ReSi/AlGaN2 (0001) metal-semiconductor junction by ML-r2SCAN => interfacial energy per unit area (γ_int) 1.52 J/m2
Y2Au/GaN (000-1) metal-semiconductor junction by ML-r2SCAN => interfacial energy per unit area (γ_int) -0.06 J/m2
ScAs on ZnO(0001) by ML-r2SCAN => interfacial energy per unit area (γ_int) -2.61 J/m2
Ta3Sn/Ga2AsP (001) metal-semiconductor junction by ML-r2SCAN => interfacial energy per unit area (γ_int) 0.64 J/m2
Er5Si3/Si (001) metal-semiconductor junction, with segregated Te by ML-r2SCAN => interfacial energy per unit area (γ_int) 0.34 J/m2
RhGa/β-Ga2O3 (100) metal-semiconductor junction by ML-r2SCAN => interfacial energy per unit area (γ_int) 1.49 J/m2
YGa2 on H-terminated diamond(111) by ML-r2SCAN => interfacial energy per unit area (γ_int) 0.14 J/m2
Hf3Si2 on 3C-SiC(001) by ML-r2SCAN => interfacial energy per unit area (γ_int) 2.00 J/m2
Mo3Si/InAlP2 (110) metal-semiconductor junction by ML-r2SCAN => interfacial energy per unit area (γ_int) 1.42 J/m2
YRh2/AlGaN2 (0001) metal-semiconductor junction by ML-r2SCAN => interfacial energy per unit area (γ_int) 0.93 J/m2
NbH2 on SiGe(001) by ML-r2SCAN => interfacial energy per unit area (γ_int) 1.10 J/m2
RhSn/In2AsP (001) metal-semiconductor junction by ML-r2SCAN => interfacial energy per unit area (γ_int) 0.79 J/m2
TiC/β-Ga2O3 (001) metal-semiconductor junction by ML-r2SCAN => interfacial energy per unit area (γ_int) -1.08 J/m2
TiIr3/β-Ga2O3 (010) metal-semiconductor junction by ML-r2SCAN => interfacial energy per unit area (γ_int) 1.43 J/m2
VIr/ZnTe (001) metal-semiconductor junction by ML-r2SCAN => interfacial energy per unit area (γ_int) 1.48 J/m2
Cr3Si on InP(001) by ML-r2SCAN => interfacial energy per unit area (γ_int) 1.56 J/m2